A fitted model's guesses for real and hypothetical materials (not simulated directly).

Compound, Symmetry, Case, Theory, Remark, Result
"film of rhombohedral Ba3As2O8(01-12) on tetragonal AlGaAs2(100) [zincblende (110)], fit 4", -, -, ML-r²SCAN+rVV10, this method failed a lab check, ideal work of separation (W_sep) 1.00 J/m^2
Sn-terminated CaSnO3(010) (orthorhombic perovskite structure) with a Nb(110) overlayer, -, -, ML-r²SCAN+rVV10, this method failed a lab check, separation work 3.75 J/m^2
a-TiO2-WO3-SiO2 (molar ratio 69:18:13), -, -, ML-r²SCAN with HSE06's shift, a learned potential made the glass; this method failed a lab check, estimated Tauc band gap 4.06 eV
Ac4AsS3, #166, -, ML-DFT-r2SCAN, -, E_form -2.21 eV atom⁻¹
Bi2CsK3Zn, #2, bismuth vacancy, ML-DFT-HSE06, further charges may be stable, (+/0) level relative to the valence band maximum 0.98 eV
Ag3Au9Rh15Sn7, #186, -, ML-DFT-r2SCAN, -, bulk modulus B 167 GPa
LaPO4(001) (monazite structure) with a Tl(0001) overlayer, -, -, ML-r²SCAN+rVV10 with HSE06 band edges, -, Schottky barrier Φ_n 2.72 eV
η′-Cu6Sn5(110)/monoclinic MgGeO3(110) interface, -, -, ML-r²SCAN+rVV10 with HSE06 band edges, this method failed a lab check, Schottky barrier Φ_n 0.50 eV